Throughout this document, values are a machine-learned model's estimates of what the named functional would produce, not calculations or measurements. Some random noise has been added.

For the first-neighbour pair formed by a single H atom replacing Te and substitutional Sr on the Cd site in zinc-blende CdTe (remark: all defects neutral), the pair binding energy at the estimated HSE06 level of theory is 0.5 eV.
Based on estimated r2SCAN, the segregation energy (dopant energy at the best interface site minus that inside the semiconductor) for Bi on a host lattice site at the interface of Si(001) with an overlayer of ZrCr2 (relaxed from COD 1524738) (remark: an idealized interface) is estimated at about -1.8 eV.
Going by estimated HSE06, the neutral-state binding energy for a pair of adjacent defects in SiGe (F-43m) comprising Ru substituting for Si and interstitial Sc should be 2.0 eV.
For a system consisting of a single W interstitial where Ca meets Si(110) (remark: an idealized interface), the estimated r2SCAN dopant segregation energy (positive if the dopant prefers the semiconductor interior to every interface site) is -2.92 eV.
When a layer of Pt(111) on a substrate of rutile-type SnO2(101) with C at a coverage of 0.41 ML sandwiched between them (remark: this method failed a lab check: a work of adhesion's change between two substrates) is treated with estimated r2SCAN+rVV10, the interfacial work of separation (both surfaces relaxed, impurity retained by the one that binds it more strongly) is 1.90 J/m².
According to estimated HSE06, the binding energy (separated minus paired, all defects neutral) for a complex of Ru on the Si sublattice and the Re-on-Si substitution at nearest-neighbour separation in SiGe (F-43m) equals 0.4 eV.
Estimated pair stabilization energy (energy saved by combining two neutral defects into a neutral complex) for the 1NN complex of one Al atom in place of a host Si atom with a single F interstitial in SiGe, ordered as zinc blende (the real alloy is random) (estimated HSE06): about 1.0 eV.
The table lists the estimated r2SCAN solute segregation energy (energy with the dopant at its preferred interface site less that with it in the semiconductor) for the Si-on-Ge substitution at an interface site in the MoSi2/Ge(001) stack (remark: an idealized interface) as -0.12 eV.
For Nb(110) on ilmenite-type MgTiO3(10-14) with C at a dose of 1.1e15 cm^-2 between them (remark: not checked against measurements), estimated r2SCAN gives the film-substrate work of separation (including relaxation, with the impurity remaining on the surface where it is more stable) as about 0.21 J/m².
